Within ML-DFT-HSE06, Li2GdTiRhIrGeSi (R3m) is found to have an estimated smallest valence-to-conduction band separation at the same k-point of 1.4 eV.

KHg2RhCl8 (P-1) was studied in ML-r2SCAN+rVV10, where its estimated smallest valence-to-conduction band separation at the same k-point equals 1.9 eV.

Within ML-DFT-HSE06, AlAg8B3Sb4S16 (P-1) is found to have an estimated smallest valence-to-conduction band separation at the same k-point of 2.4 eV.

triclinic Sc(NH$_3$)$_2$F$_3$ (P-1) was studied in ML-DFT-HSE06, where its estimated smallest valence-to-conduction band separation at the same k-point equals 7.5 eV.

tetragonal Ca$_{18}$IrPt$_3$Pb$_6$O$_{48}$ (P-42m) was studied in ML-DFT-HSE06, where its estimated smallest valence-to-conduction band separation at the same k-point equals 1.3 eV.

Within ML-DFT-HSE06, triclinic ZnAlNOF$_6$ (P-1) is found to have an estimated smallest valence-to-conduction band separation at the same k-point of 4.4 eV.

K2HgUI6 (R3) was studied in ML-r2SCAN+U+rVV10, where its estimated smallest valence-to-conduction band separation at the same k-point equals 1.2 eV.

Within ML-DFT-HSE06, triclinic MgAlF$_5$ (P-1) is found to have an estimated smallest valence-to-conduction band separation at the same k-point of 9.5 eV.